Rough figures, taken from calculations and perturbed at random.

Turning to Sc in place of Al or Ga at the interface of AlAs on GaAs(001) (1.56×10¹⁴ per cm²), the approximate r2SCAN change in the band discontinuities ΔEv and ΔEc (AlAs minus GaAs) amounts to about 0.04 eV.
Question: For Sc_Ga or Sc_In at the In0.25Ga0.75N/GaN(0001) interface (incorporated dose: 2.85x10^14 at/cm2) (remark: a nearly equal site gives another shift), what is the change in the band discontinuities ΔEv and ΔEc (In0.25Ga0.75N minus GaN) in approximate HSE06? Answer: 0.1 eV.
Result for Si in place of Ge at the interface of GaAs on Ge(110) (1.46×10¹⁴ per cm²), approximate r2SCAN level, band offset shift (GaAs − Ge): about -0.02 eV.
According to approximate r2SCAN, the band offset shift (Si0.5Ge0.5 − Si) for interfacial O_i in Si0.5Ge0.5/Si(001) (incorporated dose: 1.69x10^14 at/cm2) (remark: the alloy is an ordered stand-in) equals about 0.07 eV.
When interstitial Cl at the InAs/GaSb(001) interface (incorporated dose: 1.33x10^14 at/cm2) is treated with approximate r2SCAN, the change in the band discontinuities ΔEv and ΔEc (InAs minus GaSb) is 0.2 eV.
With exchange and correlation described by approximate r2SCAN, the change in the band discontinuities ΔEv and ΔEc (In0.5Ga0.5P minus GaAs) for Al_Ga or Al_In at the In0.5Ga0.5P/GaAs(001) interface (incorporated dose: 0.78x10^14 at/cm2) is about 0.00 eV.
In approximate HSE06, the change in the band discontinuities ΔEv and ΔEc (In0.5Al0.5As minus InP) associated with Cl as an interstitial at the interface of In0.5Al0.5As on InP(001) (1.43×10¹⁴ per cm²) (remark: a nearly equal site gives another shift) is -0.04 eV.
For a system consisting of Ga in place of Al or In at the interface of In0.5Al0.5As on InP(001) (1.43×10¹⁴ per cm²), the approximate r2SCAN change in the band discontinuities ΔEv and ΔEc (In0.5Al0.5As minus InP) is about 0.00 eV.
Our approximate HSE06 estimate of the change in the band discontinuities ΔEv and ΔEc (In0.5Al0.5P minus In0.5Ga0.5P) for arsenic substituted for phosphorus at the interface of In0.5Al0.5P grown on In0.5Ga0.5P(001) (incorporated dose: 1.55x10^14 at/cm2) is -0.02 eV.
Question: For bismuth substituted for antimony at the interface of InAs grown on GaSb(001) (incorporated dose: 1.33x10^14 at/cm2), what is the change in the band discontinuities ΔEv and ΔEc (InAs minus GaSb) in approximate HSE06? Answer: 0.01 eV.
Estimated band offset shift (GaAs − Ge) for substitutional Sn on the Ge site at the GaAs/Ge(001) interface (incorporated dose: 1.55x10^14 at/cm2) (approximate HSE06): 0.0 eV.
Q: What is the approximate r2SCAN change in the band discontinuities ΔEv and ΔEc (InAs minus GaSb) for boron substituted for gallium at the interface of InAs grown on GaSb(001) (incorporated dose: 1.33x10^14 at/cm2)? A: about 0.0 eV.
For Sc in place of Ga or In at the interface of In0.25Ga0.75As on GaAs(001) (1.56×10¹⁴ per cm²), the change in the band discontinuities ΔEv and ΔEc (In0.25Ga0.75As minus GaAs) at the approximate r2SCAN level of theory is -0.01 eV.
